Estimates for ideal, clean interfaces

When Pm-3m PrHg(110) on R-3m B13C2(01-15) is calculated with ML-estimated r²SCAN+rVV10, the work of separation W_sep is 2.82 J/m².
We ran ML-estimated r²SCAN+rVV10 on LiNbO2(0001) [P63/mmc] grown on AgGaS2(103) [I-42d] and found that its work of separation W_sep is 0.83 J/m².
We ran ML-estimated r²SCAN+rVV10 on IrO2(101) [P42/mnm] grown on Rh(111) [Fm-3m] and found that its work of separation W_sep is 3.2 J/m².
We ran ML-estimated r²SCAN+rVV10 on Ti3Al(10-10) [P63/mmc] grown on Pd(110) [Fm-3m] and found that its work of separation W_sep is 5.1 J/m².
When P-6m2 NbN(10-10) on I4/mcm Zr2Si(001) is calculated with ML-estimated r²SCAN+rVV10, the work of separation W_sep is 4.2 J/m².
We ran ML-estimated r²SCAN+rVV10 on Co2FeAl(100) [Fm-3m] grown on Te2SO7(010) [Pmn21] (remark: this method failed a lab check: work of separation) and found that its work of separation W_sep is 0.76 J/m².
We ran ML-estimated r²SCAN+rVV10 on TiRu(100) [Pm-3m] grown on La2O2Te(103) [I4/mmm] (remark: this method failed a lab check: work of separation) and found that its work of separation W_sep is 1.94 J/m².
When Fm-3m Ni(111) on I4/mmm Pr2O2Te(101) is calculated with ML-estimated r²SCAN+rVV10 (remark: this method failed a lab check: work of separation), the work of separation W_sep is 1.27 J/m².